Machine-learning estimates for known or invented materials.

crystal	symmetry	theory	result
Be4BO4N	Cmc2_1, orthorhombic	ML-hybrid DFT (HSE06)	predicted smallest same-k valence-to-conduction gap with SOC 8.1 eV
Ba3CaY4Ge4S18	Immm, orthorhombic	ML-r2SCAN shifted to the HSE06 gap	refractive index at a wavelength of 589 nm 2.5
NbTeS	P-6m2, hexagonal	ML-r2SCAN+rVV10	reflectance at 633 nm 36 %
SrMn2F6	C2/m, monoclinic	ML-r2SCAN+U	spacing of the two lowest conduction bands in the spin channel of the CBM 2.0 eV